compound, symmetry, theory, elastic constant (C33) [GPa]
Sr9Y4ZnCu9Ni6, C2/m, ML-r2SCAN meta-GGA, 55
BaSc2Bi2, I4/mmm, ML-r2SCAN+rVV10, 65
Sr4Ti3SnO12, P-1, ML-r2SCAN meta-GGA, 308
Ta6Ni12Rh3W4C2, R3m, ML-r2SCAN meta-GGA, 463
triclinic Ge18H20MgI6O8, P-1, ML-r2SCAN+rVV10, 28
Sc4Co2TiZn, R-3m, ML-r2SCAN meta-GGA, 154
Ge3Te3PSe3, P2/m, ML-r2SCAN+rVV10, 34
tetragonal LaMg4Ag5, P4/mmm, ML-r2SCAN meta-GGA, 83
tetragonal FeRu4ZnSn2, P4/mmm, ML-r2SCAN meta-GGA, 307
tetragonal VIr, P4/mmm, ML-r2SCAN meta-GGA, 467
monoclinic NaZn2SnOsF12, P2_1/c, ML-r2SCAN meta-GGA, 87
WB6C6N6, R-3, ML-r2SCAN meta-GGA, 193
tetragonal Ba2AuGa7, P-4m2, ML-r2SCAN meta-GGA, 93
monoclinic Cs2Al2Se3O, C2, ML-r2SCAN meta-GGA, 46
triclinic Lu2Al14Ga12Ag3, P-1, ML-r2SCAN meta-GGA, 117
trigonal U3AlCo2B12, P3m1, ML-r2SCAN meta-GGA, 401
trigonal NaNdSiS4, P3, ML-r2SCAN+rVV10, 59
tetragonal Mn4Ni2PdAu, P4mm, ML-r2SCAN meta-GGA, 180
monoclinic Na3YbSeF4, C2/m, ML-r2SCAN meta-GGA, 79
orthorhombic NbRhNiPd, Pmmm, ML-r2SCAN meta-GGA, 347
orthorhombic FeNi4Pd, Cmmm, ML-r2SCAN meta-GGA, 296
orthorhombic Sr3Au4Pr4, Immm, ML-r2SCAN meta-GGA, 67
hexagonal La9Al6Rh2Au4, P-6, ML-r2SCAN meta-GGA, 97
monoclinic Na3BP2, P2_1/c, ML-r2SCAN meta-GGA, 48
tetragonal Sm2YTaFe17N5, I-4, ML-r2SCAN meta-GGA, 276
tetragonal Ti2CrCoRh2Al2, I4/mmm, ML-r2SCAN meta-GGA, 281
hexagonal Zn2Sn, P6_3/mmc, ML-r2SCAN meta-GGA, 85
ScPdAg6, C2/m, ML-r2SCAN meta-GGA, 159
tetragonal Sr2ScCu2TaO8, P4/mmm, ML-r2SCAN meta-GGA, 199
monoclinic La2Nd10Mg3Ga6Pt2, C2/m, ML-r2SCAN meta-GGA, 90
hexagonal ZrAuAl, P-6m2, ML-r2SCAN meta-GGA, 182
orthorhombic MnCu6Au5, Immm, ML-r2SCAN meta-GGA, 191